Approximate values from a learned model for known or invented materials.

With ML-r²SCAN, we obtain for monoclinic YV$_{2}$PtS$_{4}$ (yttrium vanadium platinum sulfide) [C2/m] an imaginary part of the dielectric function at 633 nm of 10.

Calculations on orthorhombic Cr$_{6}$Si$_{2}$GeMo$_{2}$N$_{3}$ [Cmcm] with ML-r²SCAN yield a d ln M/d ln V of 1.9.

Calculations on rhombohedral Ca$_{3}$PtO$_{6}$ (calcium platinum oxide) [R-3] with ML-r²SCAN yield a phonon free energy at 50 K of 61 meV/atom.

Calculations on hexagonal Nd$_{3}$TeO$_{6}$F$_{3}$ [P6$_{3}$/m] with ML-r²SCAN yield a conduction-band effective mass along c of 0.6 m₀.

With ML-r²SCAN shifted to the HSE06 gap, we obtain for monoclinic Li$_{4}$Co$_{2}$IrO$_{7}$ (lithium cobalt iridium oxide) [Cm] a direct absorption coefficient at 589 nm of 21 per μm.

Calculations on triclinic KTlFeCl$_{4}$ (potassium thallium iron chloride) [P-1] with ML-r²SCAN+U+rVV10 yield an energy separation to the next conduction band of the same spin of 0.0 eV.

Calculations on CoW2S4 [Imma] with ML-r²SCAN yield an interband imaginary permittivity ε″ at 1.5 eV of 11.

Calculations on LuMg(100) deposited on Fe$_{3}$Al$_{2}$Si$_{4}$(010) with ML-r²SCAN+rVV10 yield a work function of the film minus that of the substrate of -1.3 eV.